# ML estimates for known or invented materials

[ML-r2SCAN] Ti₃Mn₄AlSi₂Au₂ (P-4m2): E_coh = 4.30 eV atom⁻¹
[ML-r2SCAN] Sc₁₂FeC₇ (R-3): volume-normalized absorption cross section of a small nanosphere in water (700–1350 nm) = 6.42 μm²/μm³
[ML-r²SCAN+rVV10 and r²SCAN] Sr18Be3As2P12 (Cmc21): electron polaron binding energy = 41 meV
[ML-r2SCAN] LiMnAgGeO6 (P3): net magnetization = 0.001 μB/atom